Estimates for ideal, clean interfaces

Calculations on Pnma TiB(001) on I4/mmm Ba2ZrS4(001) with ML-r²SCAN+rVV10 (remark: this method failed a lab check: work of separation) yield a work of separation of 1.6 J m⁻². Calculations on an Y₂C(0001)/NbPd₃(112) junction with ML-r²SCAN+rVV10 yield a work of separation of 3.2 J m⁻². Calculations on I41/a HfGeO4(112) on P42/nmc ZrO2(101) with ML-r²SCAN+rVV10 yield a work of separation of 3.2 J m⁻². With ML-r²SCAN+rVV10, we obtain for a Mo₂N(001)/YPd₃(111) junction a work of separation of 2.9 J m⁻². Calculations on a Cu₂CdSnTe₄(001)/LaOF(001) junction with ML-r²SCAN+rVV10 yield a work of separation of 0.3 J m⁻². Calculations on a V(110)/ferroelectric orthorhombic ZrO₂(100) junction with ML-r²SCAN+rVV10 (remark: this method failed a lab check: work of separation) yield a work of separation of 2.9 J m⁻². Calculations on P213 PdGa(110) on Pn-3m SiC2N4(110) with ML-r²SCAN+rVV10 (remark: this method failed a lab check: work of separation) yield a work of separation of 0.4 J m⁻². With ML-r²SCAN+rVV10, we obtain for a TaSb₂(10-1)/Nb₅Se₄(100) junction a work of separation of 0.5 J m⁻².